# Estimates from a network trained on simulations for materials that may not exist

When V migration by the vacancy mechanism in BaAuVTe3 (P21/m) (path: the easiest) is calculated with ML-r²SCAN+rVV10 on a learned potential's paths, the activation energy for migration is 1.40 eV. We ran ML-r²SCAN on a learned potential's paths on Ba migration by the vacancy mechanism in Ba3Ca2Mg7 (R-3m) (path: the easiest) and found that its activation energy for migration is 0.53 eV. We ran ML-HSE06 on a learned potential's paths on vacancy-mediated magnesium self-diffusion in Mg$_5$CdO$_6$ (#12) (ion charge: 2, path: the easiest) and found that its activation energy for migration is 1.64 eV. When vacancy-mediated lead self-diffusion in Mg$_4$Sn$_8$Pb$_{28}$Se$_5$S$_{35}$ (#147) (ion charge: 2, path: the easiest) is calculated with ML-HSE06 on a learned potential's paths, the activation energy for migration is 1.22 eV. We ran ML-HSE06 on a learned potential's paths on vacancy-mediated oxygen self-diffusion in BiTmO$_3$ (#15) (ion charge: -2, path: the easiest) and found that its activation energy for migration is 0.54 eV. We ran ML-r²SCAN on a learned potential's paths on Ti migration by the interstitial mechanism in Sc5Ti10Al3Si9 (P-3m1) (path: the easiest) and found that its activation energy for migration is 1.00 eV. When Sr migration by the interstitial mechanism in Sr4Zr3TiO12 (I4mm) (charge: 2, path: the easiest) is calculated with ML-r²SCAN on a learned potential's paths, the activation energy for migration is 0.65 eV. We ran ML-r²SCAN+rVV10 on a learned potential's paths on S migration by the vacancy mechanism in Ho2Sc3S6 (C2/m) (path: the easiest) and found that its activation energy for migration is 2.33 eV. When interstitial titanium diffusion in WTi$_2$ (#191) (path: the easiest) is calculated with ML-r²SCAN on a learned potential's paths, the activation energy for migration is 0.22 eV. We ran ML-r²SCAN on a learned potential's paths on interstitial fluorine diffusion in rutile-type cobalt(II) fluoride (ion charge: -1, path: the easiest) and found that its activation energy for migration is 0.06 eV. When vacancy-mediated iron self-diffusion in Mn$_2$Fe$_4$O$_9$ (#15) (ion charge: 2, path: the easiest) is calculated with ML-r²SCAN on a learned potential's paths, the activation energy for migration is 1.26 eV. We ran ML-HSE06 on a learned potential's paths on Mg migration by the vacancy mechanism in Mg2Ti3O8 (C2/m) (charge: 2, path: the easiest) and found that its activation energy for migration is 0.96 eV.